Surrogate-model predictions

estimated r2SCAN+rVV10 predicts that nickel (111) on niobium pentoxide (111) (remark: this method failed a lab check: a work of adhesion's change between two substrates) has a W_sep of 1.26 J/m2. estimated r2SCAN+rVV10 gives rhodium (001) on cadmium fluoride (110) (remark: this method failed a lab check: a work of adhesion's change between two substrates) a W_sep of 1.42 J/m2. estimated r2SCAN+rVV10 gives I4/mcm Pt3Ge(112) on P-3m1 BaMg2Sb2(10-11) (remark: this method failed a lab check: work of separation) a W_sep of 1.88 J/m2. estimated r2SCAN+rVV10 gives Pm-3m TiRu(100) on Cmcm Nb2B3(111) a W_sep of 4.32 J/m2. estimated r2SCAN+rVV10 predicts that P-3m1 Co2AlSi2(01-11) on Pnma Sb2Se3(100) (remark: this method failed a lab check: work of separation) has a W_sep of 1.07 J/m2. estimated r2SCAN+rVV10 predicts that B2 PrMg (100) covered by cubic cobalt disilicide (110) has a W_sep of 3.11 J/m2. estimated r2SCAN+rVV10 gives hexagonal Ru7B3 (11-20) covered by cubic MgAg (110) a W_sep of 3.29 J/m2. estimated r2SCAN+rVV10 gives rock-salt magnesium oxide (100) covered by orthorhombic calcium chloride (010) a W_sep of 0.23 J/m2. estimated r2SCAN+rVV10 gives cubic zinc sulfide (111)B covered by trigonal GST (0001) a W_sep of 0.38 J/m2. estimated r2SCAN+rVV10 gives tantalum (110) on BaO-terminated barium stannate (001) (remark: this method failed a lab check: a work of adhesion's change between two substrates) a W_sep of 1.34 J/m2. estimated r2SCAN+rVV10 gives monoclinic gallium oxide (100) covered by α-Pt2Si (100) (remark: this method failed a lab check: work of separation) a W_sep of 0.69 J/m2. estimated r2SCAN+rVV10 gives P42/mnm IrO2(100) on Cmce BaSiN2(010) (remark: this method failed a lab check: work of separation) a W_sep of 1.36 J/m2. estimated r2SCAN+rVV10 predicts that monoclinic yttrium tantalate (010) covered by hexagonal manganese telluride (10-10) has a W_sep of 0.32 J/m2. estimated r2SCAN+rVV10 predicts that cubic xenon (100) covered by cubic barium stannate (100) has a W_sep of 0.25 J/m2. estimated r2SCAN+rVV10 gives anti-ThCr2Si2-type La2BiO2 (103) covered by orthorhombic Fe3Al2Si4 (001) a W_sep of 1.65 J/m2. estimated r2SCAN+rVV10 predicts that tetragonal iron platinum (001) covered by trigonal titanium ditelluride (0001) has a W_sep of 1.48 J/m2. estimated r2SCAN+rVV10 gives hexagonal palladium monotelluride (10-10) covered by hexagonal samarium (0001) a W_sep of 2.63 J/m2. estimated r2SCAN+rVV10 gives cubic silver chloride (100) covered by perovskite gadolinium scandate (100) a W_sep of 0.99 J/m2. estimated r2SCAN+rVV10 predicts that γ′-Cu3Al (100) covered by tetragonal trinickel phosphide (101) has a W_sep of 3.26 J/m2. estimated r2SCAN+rVV10 gives Pnma SrHfO3(101) on F-43m AlAs(100) a W_sep of 1.99 J/m2. estimated r2SCAN+rVV10 gives D0a TaNi3 (001) covered by tetragonal FeNi (101) a W_sep of 4.82 J/m2. estimated r2SCAN+rVV10 gives Pmmn RuB2(110) on Pm-3m TiIr3(110) a W_sep of 5.18 J/m2. estimated r2SCAN+rVV10 gives Pbam Ca2SnO4(010) on R-3m Ba3As2O8(0001) a W_sep of 0.85 J/m2. estimated r2SCAN+rVV10 gives iridium (111) on Mo-terminated molybdenum diboride (0001) (remark: this method has passed no lab check, and failed one on pairs that react) a W_sep of 5.53 J/m2.